KLiZr2Hf4S12 (Cm) / ML-HSE / predicted band gap: 0.26 eV